Surrogate-model predictions

Task: estimate the ML-estimated r²SCAN+rVV10 result for the Immm CsS(101)/P2_13 ZrOS(110) interface.
Answer: work of separation 0.4 J/m²

Task: estimate the ML-estimated r²SCAN+rVV10 result for P63/mmc Li3P(10-10) on Pm-3m CsBr(110).
Answer: work of separation 0.31 J/m²

Task: estimate the ML-estimated r²SCAN+rVV10 result for Ca(001)/VB(101) (remark: this method has passed no lab check, and failed one on pairs that react).
Answer: work of separation 2.22 J/m²

Task: estimate the ML-estimated r²SCAN+rVV10 result for the Im-3m Ta(100)/Pm-3n Nb3Ge(100) interface.
Answer: work of separation 4.52 J/m²

Task: estimate the ML-estimated r²SCAN+rVV10 result for I4/mmm TiAl3(001) on Fm-3m Pd(111).
Answer: work of separation 4.93 J/m²

Task: estimate the ML-estimated r²SCAN+rVV10 result for P213 PtAl(110) on Pm-3m ThTe(110).
Answer: work of separation 2.83 J/m²

Q: What does ML-estimated r²SCAN+rVV10 give for the Pnma LaFeO3(100)/F-43m AlP(110) interface?
A: The work of separation is 2.01 J/m².

Task: estimate the ML-estimated r²SCAN+rVV10 result for the Im-3m W(110)/Fm-3m Al(111) interface.
Answer: work of separation 4.34 J/m²

Task: estimate the ML-estimated r²SCAN+rVV10 result for the P6/mmm VB2(10-12)/Fd-3m C(111) interface (remark: this method failed a lab check: work of separation).
Answer: work of separation 5.35 J/m²

Q: What does ML-estimated r²SCAN+rVV10 give for Zr(0001) on TaB(111) (CrB structure) (remark: this method has passed no lab check, and failed one on pairs that react)?
A: The work of separation is 4.72 J/m².

Q: What does ML-estimated r²SCAN+rVV10 give for the F-43m CdS(100)/F-43m NbRuSb(100) interface?
A: The work of separation is 1.79 J/m².

Task: estimate the ML-estimated r²SCAN+rVV10 result for the P6_3/mmc Be(0001)/I4/m Nb4N5(100) interface.
Answer: work of separation 2.54 J/m²